Surrogate-model predictions

4H-SiC (space group P63mc), As on Si's site next to H on Si's site; ML-estimated HSE (remark: shallow levels aren't counted); (-/2-) charge transition level above the VBM: 2.2 eV
alpha-quartz SiO2 (space group P3221, #154), calcium–oxygen defect pair (Ca(Si)–O(i)); ML-predicted HSE (remark: shallow levels aren't counted); (2-/4-) charge transition level above the VBM: 5.77 eV
monoclinic HfO2 (space group P21/c, #14), nitrogen–beryllium defect pair (N(O)–Be(i)); ML-estimated HSE (remark: shallow levels aren't counted); (+/-) charge transition level above the VBM: 4.82 eV
monoclinic Ga2O3, pair made of substitutional hafnium on the gallium site and an interstitial vanadium atom; ML-estimated HSE (remark: shallow levels aren't counted); (4+/3+) charge transition level above the VBM: 1.56 eV